Learned estimates of DFT results for materials that may not exist (not simulated directly)

With ML-HSE06 hybrid DFT, we obtain for Si30H26N4S4 (P-1) an estimated E_g of 2.27 eV.
With an ML model of a dielectric-dependent hybrid with spin–orbit coupling, we obtain for LaScO3/SrZr0.25Sn0.75O3, pseudomorphic on LaGaO3(001) (remark: this method failed a lab check) a valence band offset ΔE_v (positive if lower in the second layer) of 0.77 eV.
With ML-r2SCAN+rVV10, from the Fermi surface, we obtain for Ba6AsS4 (Aea2) a direction-averaged plasma frequency of 0.84 eV.
With ML-r2SCAN meta-GGA, we obtain for Y6Ga3S14 (#143) a free-carrier plasma frequency of 0.77 eV.